Approximate values from a learned model for known or invented materials (not calculations):

ML-r2SCAN+rVV10 gives LiCuSe₂ (lithium copper selenide) (P2₁/c, monoclinic) (at T = 300 K) a phonon thermal conductivity of the isotopically pure crystal of 1.63 W/m-K.
ML-r2SCAN+rVV10 gives MnZn₃Cd₁₂Te₁₆ (manganese zinc cadmium telluride) (Fddd, orthorhombic) (temperature: 300) an average LTC at room temperature excluding isotope scattering, from r2SCAN Boltzmann transport calculations of 2.78 W/m-K.
ML-r2SCAN meta-GGA predicts that Ga2Bi4S7 (Pnnm) has an average LTC at room temperature excluding isotope scattering, from r2SCAN Boltzmann transport calculations of 1.39 W/m-K.
ML-r2SCAN meta-GGA gives Sc2Si2O7 (C2/m) (at 300 K) a phonon thermal conductivity of the isotopically pure crystal of 10.4 W/m-K.
ML-r2SCAN+U predicts that ZnCrF₆ (zinc chromium fluoride) (P-1, triclinic) (at T = 300 K) has a phonon thermal conductivity of the isotopically pure crystal of 3.9 W/m-K.
ML-r2SCAN meta-GGA predicts that CaLaF₅ (calcium lanthanum fluoride) (P2₁2₁2₁, orthorhombic) has an average LTC at room temperature excluding isotope scattering, from r2SCAN Boltzmann transport calculations of 1.58 W/m-K.
ML-r2SCAN meta-GGA predicts that Sr6ZrO8 (Fm-3m) (at 300 K) has a phonon thermal conductivity of the isotopically pure crystal of 4.7 W/m-K.
ML-r2SCAN meta-GGA gives Nd3NiBS7 (P63) (at 300 K) a phonon thermal conductivity of the isotopically pure crystal of 2.14 W/m-K.